Estimates from a network trained on simulations (not simulated directly)

AlxGa1−xP (x = 0.75)/AlxGa1−xP (x = 0.3125) heterostructure on a (001) GaP substrate by ML-HSE06+SOC (remark: this method failed a lab check) -> electron barrier from the first layer into the second 0.28 eV
Zn12Ti3Sc [P-6m2] by ML-r2SCAN -> bulk modulus 105 GPa
IrMnPO6 [C2/c] by ML-r2SCAN+U -> plasma frequency 0.86 eV
Al0.125Ga0.875As/In0.0625Al0.5625Ga0.375As0.875P0.125 on GaAs(001) by ML-HSE06+SOC (remark: this method failed a lab check) -> hole barrier from the first layer into the second 0.29 eV
CuAu(101)/ZnAl2O4(001) interface by ML-r2SCAN+rVV10 (remark: this method failed a lab check) -> work of separation 0.84 J/m²
YBS3O12 [C2/c], Pd_Y, under the most favorable growth conditions for the defect by ML-r2SCAN with HSE06 band edges (remark: further charges may be stable) -> formation energy with Fermi level in mid gap 0.40 eV
Pd2InTlS6 [Pca21], absolute temperature 300 K by ML-r2SCAN+rVV10 -> isotopically pure lattice thermal conductivity 1.18 W/(m K)
Nb3In deposited on InP(001) by ML-r2SCAN with HSE06 band edges (remark: this method failed a lab check) -> electron barrier 0.33 eV
CsBr(110)/OsAs2(101) stack by ML-r2SCAN+rVV10 with HSE06 band edges -> valence offset (film less substrate) -2.44 eV
amorphous Si73Au27 oxynitride with 55% N by ML-r2SCAN+rVV10 (remark: a learned potential made the glass) -> formation energy -1.56 eV/atom
Zn [Fm-3m], dilute La impurity by ML-r2SCAN -> heat of solution from its element 0.23 eV
Pd2Ag3Ni2 [Immm] by ML-r2SCAN -> plasma frequency 5.06 eV
AlMn3 [I4/mcm] by ML-r2SCAN -> bulk modulus 81 GPa
amorphous Ge34S60Se6 by ML-r2SCAN (remark: a learned potential made the glass) -> static dielectric constant 6.41
Hf2NiP2 [P63/mmc] by ML-r2SCAN -> phonon-limited resistivity at 300 K 29.6 μΩ cm
InTiGe(100) surface [Pnma] by ML-r2SCAN -> work function 4.24 eV
RuCrSb6 [C2/m] by ML-r2SCAN -> bulk modulus 78 GPa
TaAs(001)/BeSe(100) by ML-r2SCAN+rVV10 with HSE06 band edges (remark: this method failed a lab check) -> electron barrier 1.67 eV
a-SiAlOxNy (Si:Al = 59:41, O:N = 50:50) by ML-r2SCAN with HSE06's shift (remark: a learned potential made the glass; this method failed a lab check) -> estimated Tauc gap 5.09 eV
FeSi3 [Pmmn] by ML-r2SCAN -> formation energy -0.04 eV per atom
Y6MoO12 [R-3] by ML-r2SCAN -> estimated band gap 2.58 eV
In0.0625Al0.9375As0.875Sb0.125/In0.5Ga0.5As on InP(001) by ML-HSE06+SOC (remark: this method failed a lab check) -> hole barrier from the first layer into the second -0.25 eV
Pt(001) on Ca-ended CaZrO3(010) (orthorhombic perovskite structure) by ML-r2SCAN+rVV10 with HSE06 band edges -> electron barrier 2.54 eV
MoSiO5 [P21] by ML-r2SCAN (remark: without LO-TO splitting) -> highest zone-center phonon 1128 cm⁻¹
Zn16Cu8Ge9Pd3 [P-43n] by ML-r2SCAN -> phonon-limited resistivity at 300 K 22.9 μΩ cm
In0.375Al0.5Ga0.125N/GaN heterostructure on a (0001) GaN substrate by ML-HSE06+SOC (remark: this method failed a lab check) -> hole barrier from the first layer into the second 0.18 eV
SrGd2Si3O10 [P-1], Nb on Gd's site by ML-HSE06 (remark: further charges may be stable) -> transition level above valence band (+1/0) 4.02 eV
Pa3AsN4 [R-3m] by ML-G0W0 with spin-orbit coupling -> estimated band gap 1.12 eV
a-Al0.58Y0.18Ti0.17B0.07O1.585 by ML-r2SCAN+rVV10 (remark: a learned potential made the glass) -> formation energy -3.33 eV/atom
monolayer α-In2Se3 (tetrahedral In down) on Ti2CCl2 by ML-r2SCAN+rVV10 -> unrelaxed work of separation 0.22 J/m²
bilayer NpTe3 by ML-r2SCAN+rVV10 (remark: this method failed a lab check) -> work of separation 0.361 J/m²
a-HfZrSiOxNy (Hf:Zr:Si = 85:9:6, O:N = 82:18) by ML-r2SCAN+rVV10 (remark: a learned potential made the glass) -> formation energy -3.30 eV/atom